Approximate values: calculated results with some random noise added.

We consider the F_O-La_Hf complex in monoclinic HfO₂, for which the approximate DFT (r2SCAN) ΔE relative to the closest pair (lowest found, q = 0, d = 4.87 Å) is 0.28 eV.
For the Ge–Si₁₋ₓGeₓ (x = 0.40625) heterointerface, pseudomorphic on Ge(001), the approximate HSE06+SOC barrier height for electrons going from Ge to Si₀.₅₉₃₇₅Ge₀.₄₀₆₂₅ is about -0.6 eV.
This section concerns the Br interstitial at the interface between Si₀.₅Ge₀.₅ and the Si(111) substrate (1.95×10¹⁴ per cm²) (remark: another sort of site lies lower; the alloy is an ordered stand-in), whose energy of segregation from the silicon interior to the interface in approximate DFT (r2SCAN) is about -0.28 eV.
If you need the metastable E(+6/+5) - E_VBM for the C_O-Nb_Hf complex in m-HfO₂ (remark: C_O–Nb_Hf(+5) may not be converged), approximate hybrid DFT (HSE06) gives about 1.54 eV.
The approximate DFT (r2SCAN) number for the E(Ga site, 2nd In₀.₅Ga₀.₅As atomic layer) − E(main interface site) of Cd substituting for Al, Ga or In at the In₀.₅Al₀.₅As/In₀.₅Ga₀.₅As(001) interface (1.44×10¹⁴ per cm²) is 0.01 eV.
In the case of K hopping between interstitial positions in orthorhombic Si₂N₂O (charge state +1), the migration barrier height along [0 0 1] from approximate hybrid DFT (HSE06) is about 1.5 eV.
Note that the approximate hybrid DFT (HSE06) complex binding energy for neutral pair from neutral constituents (> 0 is attractive) for the O_Se-O_Se complex in 2H-WSe₂ (No. 194) is about 0.3 eV.
If you need the electron barrier height shift for Sb for Si in plane 5 (site 1, with 2 Ge and 2 Si as neighbours) at a contact of amorphous Ti0.50(Si,Ge)0.50 on Si0.5Ge0.5, sample 2, approximate r2SCAN (VASP, relaxed, spin orbit: False) gives -0.66 eV.
The approximate DFT (r2SCAN) value of the ΔE_seg per defect for a Σ17(334) molybdenum grain boundary co-doped with substitutional sulfur (open site) and substitutional carbon (tight site) is -1.2 eV.
Approximate hybrid DFT (HSE06) puts the energy of segregation from the germanium interior to the interface for Ga substituting for Ge or Si at the Ge/Si(111) heterointerface (1.95×10¹⁴ per cm²) at about 0.18 eV.
For Al on Zr's site next to Sc on Hf's site in HfZrO4 (Pc, an ordered alloy) (remark: the host may rearrange around Al_Zr–Sc_Hf(0); Al_Zr–Sc_Hf can rearrange into a lower defect), approximate DFT (r2SCAN) gives the metastable E(+1/0) - E_VBM as about -0.88 eV.
